These calculated values have been blurred a little, so none is exact

Crystal, Space group, Case, Method, Remark, Fermi-level-dependent binding energy at the host's own trapped hole's level [eV]
monoclinic HfO2, P21/c, V_O vacancy beside lanthanum in place of one hafnium atom, approximate HSE06, the host may rearrange around La_Hf(+2), 0.16